We used a machine-learned model to estimate what the named method would give for every value below; these are not calculations or measurements. Some random noise has been added.

Checked the surrogate r2SCAN interfacial segregation energy for Hf at an interstitial site in the interfacial region of Pt/Si(001) (remark: an idealized interface) and got -4.6 eV.
Applied to wurtzite BeO containing the Pd interstitial and the Y_Be substitutional defect as nearest neighbours, surrogate HSE06 gives the pairing energy (isolated neutral defects minus neutral pair, positive if bound) as 1.1 eV.
What does surrogate HSE06 give for the neutral-pair binding energy (positive when the pair is more stable than its separate neutral parts) of the Nb_i defect and the Al interstitial on neighbouring sites in SiGe, ordered as zinc blende (the real alloy is random)? 1.1 eV.
The predicted interface segregation energy for interstitial Co located at the Si(111)/YCu2 boundary (remark: an idealized interface), using surrogate r2SCAN, is about -1.8 eV.
In this work, the complex binding energy (sum of the two neutral formation energies minus that of the neutral pair) for an interstitial Ag atom paired with Ni at a site normally held by Hf at nearest-neighbour distance in HfO2 (Pca21) at the surrogate HSE06 level is 7.1 eV.
If surrogate r2SCAN is used for Ni at an interstitial site at the interface that SiGe(001) forms with Ti (remark: an idealized interface), the resulting interface segregation energy (referenced to the dopant inside the semiconductor, negative if the best interface site attracts it) is -1.81 eV.
The surrogate r2SCAN prediction for the minimum segregation energy (interface minus semiconductor interior, at the most favourable site) of an extra Cr atom between lattice sites at the boundary between Ge(110) and a film of In (remark: an idealized interface) is about -2.4 eV.
The best-site segregation energy (interface minus semiconductor interior) that surrogate r2SCAN assigns to a single Fe interstitial located at the Ge(110)/La boundary (remark: an idealized interface) is about -2.49 eV.
Within the surrogate r2SCAN+rVV10 approximation, the relaxed film-substrate work of separation for Ir(001) deposited over 7.5 atoms/nm² of Mn on TiN(001) (rock salt structure) (remark: this method has passed no lab check, and failed one on pairs that react) takes the value 4.22 J/m².
With the surrogate r2SCAN functional, the dopant segregation energy for a single Cl interstitial where amorphous Al2O3 meets Si3Ge(001) (remark: an idealized interface; a learned potential made the glass) works out to -2.9 eV.
Estimated interstitial trapping energy for Si (Fd-3m) containing one B atom in an interstitial position attached to a monovacancy with four P substituted in its first shell (remark: all defects neutral) (surrogate HSE06): 3.09 eV.
The entry for substitutional Bi on the N site next to a single vanadium atom replacing Ga in GaN (P63mc) (remark: all defects neutral) records the surrogate HSE06 defect-pair binding energy as 0.8 eV.
What does surrogate HSE06 give for the interstitial binding energy (relative to the existing neutral cluster and a distant neutral interstitial, positive if bound) of the Na_i defect added to the vacancy-centred Ga2V cluster in silicon? about 2.55 eV.
